Machine-learning estimates, not calculations

- I4/mmm TaNi2(001) on Pm-3m TmTl(110): ML-predicted r²SCAN+rVV10 work of interfacial separation 3.3 J/m²
- hexagonal Cd (0001) on top of hexagonal BeO (0001)B: ML-predicted r²SCAN+rVV10 (remark: this method failed a lab check: work of separation) work of interfacial separation 0.6 J/m²
- cubic InP (110) on top of rhombohedral CsGeI3 (11-20): ML-predicted r²SCAN+rVV10 work of interfacial separation 0.3 J/m²
- Pm-3m KTaO3(100) on Immm CsO(011): ML-predicted r²SCAN+rVV10 work of interfacial separation 0.3 J/m²